Surrogate-model predictions

I-42d ZnGeP2(100) on I41/a SrWO4(001) was studied in surrogate r²SCAN+rVV10, where its work of separation equals 0.47 J/m².